Estimated by a model fitted to DFT

formula; method; remark; work of separation [J/m²]
LiF(100) with a CuScO2(11-20) overlayer; ML-estimated r2SCAN+rVV10; -; 0.77
LaSe(100) with a Cs(100) overlayer; ML-estimated r2SCAN+rVV10; -; 0.27
BaPbO3(110) with a Pb(111) overlayer; ML-estimated r2SCAN+rVV10; this method failed a lab check: work of separation; 1.55
MoP(0001) with a V6C5(0001) overlayer; ML-estimated r2SCAN+rVV10; -; 6.26
Cu2O(110) with a β-W(110) overlayer; ML-estimated r2SCAN+rVV10; this method failed a lab check: work of separation; 4.03
tetragonal PbTiO3(210) with a TiAlN2(110) [rock salt (100)] overlayer; ML-estimated r2SCAN+rVV10; this method failed a lab check: work of separation; 2.28
Nb(110) on C(001) (diamond structure); ML-estimated r2SCAN+rVV10; this method failed its lab check; 4.27
Cd(0001) with a Sn(100) overlayer; ML-estimated r2SCAN+rVV10; -; 0.91
Co2MnSn(100) with a LaTe(100) overlayer; ML-estimated r2SCAN+rVV10; -; 2.27
SrPd5(10-10) with a Ti5Se4(110) overlayer; ML-estimated r2SCAN+rVV10; -; 2.33
V6Si5(010) with a Fe3Al2Si4(010) overlayer; ML-estimated r2SCAN+rVV10; -; 3.78
Hf3AlN(010) with a TaS2(0001) overlayer; ML-estimated r2SCAN+rVV10; -; 3.24
BaPd(010) with a tetragonal MoO2(001) overlayer; ML-estimated r2SCAN+rVV10; -; 1.28
BaTiF6(10-10) with a Ba2OTe(001) overlayer; ML-estimated r2SCAN+rVV10; -; 0.29
InGaN2(100) [wurtzite (11-20)] with a Sr2Nb2O7(010) overlayer; ML-estimated r2SCAN+rVV10; -; 0.81
Zr(0001) on TiAl-ended Ti3AlC(001) (antiperovskite structure); ML-estimated r2SCAN+rVV10; this method has passed no lab check, and failed one on pairs that react; 3.52
NdBO3(101) with a MoP2(010) overlayer; ML-estimated r2SCAN+rVV10; this method failed a lab check: work of separation; 0.6
Ir(100) with a ThIr5(0001) overlayer; ML-estimated r2SCAN+rVV10; -; 5.75
KBr(100) with a LiPd(10-11) overlayer; ML-estimated r2SCAN+rVV10; this method failed a lab check: work of separation; 0.56
interface between Pb(001) and FeB-type ZrSi(210); ML-estimated r2SCAN+rVV10; this method has passed no lab check, and failed one on pairs that react; 1.29
Hf3Si2(110) with a MgB2(10-11) overlayer; ML-estimated r2SCAN+rVV10; -; 3.98
Fm-3m LiCl(100) on P-4m2 InGaP2(001) [zincblende (100)]; ML-estimated r2SCAN+rVV10; -; 0.26
Tc(0001) with a MoN(10-10) overlayer; ML-estimated r2SCAN+rVV10; -; 4.14
interface between Ce(111) and thortveitite-type Y2Si2O7(110); ML-estimated r2SCAN+rVV10; this method failed a lab check: a work of adhesion's change between two substrates; 1.33
Cs2O(0001) with a CoAl(100) overlayer; ML-estimated r2SCAN+rVV10; this method failed a lab check: work of separation; 0.52
VB(010) with a TmMg(100) overlayer; ML-estimated r2SCAN+rVV10; -; 3.44
P42/m La2Pd2O5(110) on P63/mmc BaNiO3(10-10); ML-estimated r2SCAN+rVV10; -; 1.3
ZrN(100) with a CrB(010) overlayer; ML-estimated r2SCAN+rVV10; -; 2.95
SrHBr(001) with a Hf2Si(001) overlayer; ML-estimated r2SCAN+rVV10; this method failed a lab check: work of separation; 0.64
Ba2ZnAs2(010) with a Ta4N5(001) overlayer; ML-estimated r2SCAN+rVV10; this method failed a lab check: work of separation; 1.37
SrNbO3(100) with a PrH2(110) overlayer; ML-estimated r2SCAN+rVV10; -; 2.06
Rh2S3(010) with a RbSmS2(10-14) overlayer; ML-estimated r2SCAN+rVV10; -; 0.68